Estimates, from a fitted model

Columns: ML-estimated fundamental band gap [eV]; ML-estimated formation enthalpy [eV/atom]; ML-estimated highest phonon frequency [cm⁻¹]; ML-estimated atomic volume [Å³/atom]; ML-estimated static permittivity
Rb2MnV4O12 is 1.56, -2.4, 974, 16.17, 10
Y0.17Al0.83As is 1.68, -0.72, 392, 23.2, 13
In0.8Ga0.2Sb0.8P0.2 is 0.38, -0.18, 312, 31.0, 17
LiEu0.2Ca0.8H3 is 2.50, -0.59, 1269, 10.70, 12
Ca2BN2I is 3.96, -1.5, 1737, 20.6, 8
Zn0.714Ga0.1755In0.0195S is 3.30, -1.0, 366, 20.1, 9
CsNd2TaO6 is 4.48, -3.3, 761, 16.04, 24
Sr2P3Se5O18 is 4.95, -1.9, 1061, 14.05, 9